Crystal  Symmetry  Method  Remark  Result
a-Ta23Zr6.5O70.5  -  ML-r2SCAN+rVV10  a learned potential made the glass  Young's modulus (Y) 99 GPa
LiYZrS4  Imma  ML-DFT (r2SCAN)  -  effective hole mass 0.97 m₀
Co2ZnGa (103)  P4/mmm  ML-r2SCAN+rVV10  -  surface energy γ 2.09 J m⁻²
CdInBr3  Pnma  ML-r2SCAN+rVV10  without LO-TO splitting  highest-frequency Γ mode without LO–TO splitting 178 cm⁻¹
Co(0001)/HfSiO4(101) (zircon structure) interface  -  ML-r2SCAN+rVV10 with HSE06 band edges  -  Schottky barrier Φn 3.73 eV
BiTaO4  C2/m  ML-DFT (r2SCAN)  -  E_form -2.37 eV/atom
FeCoB metallic glass (atomic ratio Fe:Co:B = 52:24:24)  -  ML-DFT (r2SCAN)  a learned potential made the glass  density (d) 7.57 g/cm^3
Fm-3m KBr(100) on Pnma Ca2GeO4(100)  -  ML-r2SCAN+rVV10  this method failed a lab check  ideal work of separation 0.57 J m⁻²